Surrogate-model predictions for possibly hypothetical materials (not simulated directly)

Calculations on tetragonal PaAs2(001)/orthorhombic SrSnO3(010) with ML-r2SCAN+rVV10 with HSE06 band edges (remark: this method failed a lab check) yield an n-type barrier height of 0.4 eV.
With ML-DFT (r2SCAN), we obtain for TiOs5Se (space group P4/mmm) a rigidity modulus of 110 GPa.